# Predictions of a model fitted to DFT for materials that may not exist (not simulated directly)

| compound | method | remark | conduction band offset of the second layer with respect to the first layer [eV] |
|---|---|---|---|
| interface of PbHfO₃ with BaZrₓTi₁₋ₓO₃ (x = 0.25) on a (001) AgTa₀.₂₅Nb₀.₇₅O₃ substrate | an ML model of a dielectric-dependent hybrid + spin-orbit coupling | this method failed a lab check | -0.5 |
| β-In0.5Ga1.5O3/β-Ga2O3 on β-Al1.5In0.25Ga0.25O3(010) | an ML model of a dielectric-dependent hybrid + spin-orbit coupling | this method failed a lab check | 0.6 |
| PbHfO3/K0.5Na0.5SbO3 on KTaO3(001) | an ML model of a dielectric-dependent hybrid + spin-orbit coupling | this method failed a lab check | -2.4 |
| interface of Ba₀.₅Pb₀.₅Hf₀.₅Ti₀.₅O₃ with LaScₓLu₁₋ₓO₃ (x = 0.5) on a (001) GdScO₃ substrate | an ML model of a dielectric-dependent hybrid + spin-orbit coupling | this method failed a lab check | 2.6 |
| interface of β-Al₀.₂₅In₀.₂₅Ga₁.₅O₃ with β-(AlₓGa₁₋ₓ)₂O₃ (x = 0.375) on a (010) β-Al₀.₇₅In₀.₅Ga₀.₇₅O₃ substrate | an ML model of a dielectric-dependent hybrid + spin-orbit coupling | this method failed a lab check | 0.7 |
| interface of β-(AlₓGa₁₋ₓ)₂O₃ (x = 0.25) with β-Al₀.₇₅In₀.₅Ga₀.₇₅O₃ on a (2̄01) β-Al₀.₂₅In₀.₂₅Ga₁.₅O₃ substrate | an ML model of a dielectric-dependent hybrid + spin-orbit coupling | this method failed a lab check | 0.0 |
| interface of CaₓPb₁₋ₓHfO₃ (x = 0.5) with SrZrₓSn₁₋ₓO₃ (x = 0.5) on a (001) Ca₀.₅Pb₀.₅HfO₃ substrate | an ML model of a dielectric-dependent hybrid + spin-orbit coupling | this method failed a lab check | 0.7 |
| interface of β-Al₀.₇₅In₀.₅Ga₀.₇₅O₃ with β-Al₁.₅In₀.₂₅Ga₀.₂₅O₃ on a (2̄01) β-In₀.₅Ga₁.₅O₃ substrate | an ML model of a dielectric-dependent hybrid + spin-orbit coupling | this method failed a lab check | 0.6 |